Estimates, from a fitted model

ML-estimated thermal conductivity [W m⁻¹ K⁻¹]:
RbBa2Nb3O10 (space group P4/mmm) | 1.64
Ag3SbO3 | 0.67
Tl2Co12As7 | 1.70
Hf0.75Zr0.25Tl4Se4 | 0.283
Mo2S4Te | 5.7
NiH4N2 | 4.73
NaP2 | 2.01
NbPd2 | 48.7
Rb2Hg3O4 | 1.22
ZnSc2S0.19Se3.81 (space group Fd-3m) | 2.12
ZrS1.76Se0.24 | 4.63
YbZn2Bi2 | 1.92
KNbO7S2 | 1.88
Ta0.6Ti0.4B1.92 | 78
Rb3Bi2I6Cl3 | 0.236
Ag2SnGeSe4 | 0.355
Ba5Ga2Sb6 | 0.91
CsAlTe2 | 1.03
Tl4Ge4WSe12 | 0.496
aluminum monosulfide | 11.6
Co2Se3 | 2.59
RuSe0.76S1.14 | 12.9
potassium thiogallate | 2.77
HoOSbSe2 | 1.53